Calculated results with some random noise added

SiGe in F-43m, Li migration by the interstitial mechanism, ordered zinc-blende, charge +1 by approximate r2SCAN → energy barrier for three-dimensional migration 0.16 eV
rutile germanium dioxide in #136, interstitial Na diffusion, +1 charge state by approximate r2SCAN → E_m along [0 0 1] 0.09 eV
hexagonal boron nitride in #194, N-vacancy-assisted migration of N-site O, +2 charge state by approximate r2SCAN (remark: The guest and the vacancy have formal charges of one sign, so they may repel, and be kept together only by the definition; At the highest saddle the closed shell isn't the lowest electronic state) → barrier to migration along the (0 0 1) plane 5.82 eV
In2O3 in Ia-3, F migration by the vacancy mechanism, bixbyite, on O's site, paired with a vacancy of O, charge +1 by approximate r2SCAN (remark: r2SCAN's barrier changed by -0.48 eV from the smaller supercell to the larger, so it may not be converged in the cell's size; The final single points moved r2SCAN's barrier by +0.17 eV, so it depends on the k-points, or on which electronic state a run finds; At the lowest form or the saddle a carrier is only weakly bound, and spreads over much of the supercell) → energy barrier for three-dimensional migration 1.18 eV
zinc blende ZnTe in #216, interstitial Ta diffusion, +1 charge state, unpaired electrons: 2 by approximate r2SCAN (remark: The search reached its limit of time before it had tried every likely hop, so a lower path is likelier than usual) → energy barrier for three-dimensional migration 1.2 eV
zinc blende ZnS in #216, interstitial Ni diffusion, neutral by approximate r2SCAN → energy barrier for three-dimensional migration 0.32 eV
HfO2 in P21/c, H migration by the interstitial mechanism, monoclinic, charge -1 by approximate r2SCAN (remark: The r2SCAN search in the smaller supercell gave a path whose top lies 0.5 eV above this path's highest saddle in that same cell) → barrier to migration along the (1 0 0) plane 1.76 eV
corundum alumina in #167, interstitial Pt diffusion, neutral by approximate HSE06 (remark: r2SCAN's barrier changed by +0.32 eV from the smaller supercell to the larger, so it may not be converged in the cell's size) → energy barrier for three-dimensional migration 1.1 eV
rock salt tantalum carbide in #225, Ta-vacancy-assisted migration of Ta-site vanadium by approximate r2SCAN (remark: The lowest form has the vacancy as far from the guest as the definition allows, so they may repel, and be kept together only by the definition) → energy barrier for three-dimensional migration 4.64 eV